Properties predicted by machine learning for materials that may not exist (not calculations)

We ran ML-r2SCAN with HSE06 band edges on arsenic replacing hafnium in KHf4Ta2N9 (space group P-1) (remark: further charges may be stable) and found that its transition level above valence band (0/-1) is 1.73 eV.
When N on S's site in Ag2CdSnS4 (space group Pc) is calculated with ML-r2SCAN+rVV10 with HSE06 band edges (remark: further charges may be stable), the transition level above valence band (0/-1) is 0.71 eV.
We ran ML-HSE06 on nitrogen replacing oxygen in Sr6ZrO8 (space group Fm-3m) (remark: further charges may be stable) and found that its transition level above valence band (0/-1) is 2.45 eV.
We ran ML-r2SCAN+rVV10 with HSE06 band edges on a nitrogen interstitial in ordered In0.5Al0.5N (space group P-4m2) (remark: further charges may be stable) and found that its transition level above valence band (0/-1) is 2.22 eV.
When H on Se's site in Ge4Se9 (space group Pca21) is calculated with ML-DD-RSH-CAM (remark: further charges may be stable), the transition level above valence band (0/-1) is 1.70 eV.
When Ga vacancy in GaInP2 (space group R3m) is calculated with ML-HSE06 (remark: further charges may be stable), the transition level above valence band (0/-1) is 0.87 eV.
We ran ML-r2SCAN+rVV10 with HSE06 band edges on a calcium-site vacancy in Ca3SbP (space group P2_1/c) (remark: further charges may be stable) and found that its transition level above valence band (0/-1) is 0.23 eV.
When Al on Zn's site in Zn2SeS (space group P3m1) is calculated with ML-HSE06 (remark: further charges may be stable), the transition level above valence band (0/-1) is 2.86 eV.